ML estimates for real and hypothetical materials (not simulated directly).

Calculations on rhombohedral BeMnO3 (space group R-3c) with ML-r²SCAN yield a predicted VBM–CBM gap of 1.47 eV.

Calculations on triclinic Ir3La16Rh21Te32 (space group P-1) with ML-r²SCAN yield a predicted VBM–CBM gap of 0.00 eV.

With ML-r2SCAN+rVV10, we obtain for orthorhombic AsBiS3 (space group Pnma) a predicted VBM–CBM gap of 1.04 eV.

With ML-r²SCAN, we obtain for rhombohedral Ga6Nb10Si5Ti15Y4 (space group R3m) a predicted VBM–CBM gap of 0.00 eV.